- CoO4Te [P2/m]: ML-HSE06 predicted bandgap 2.02 eV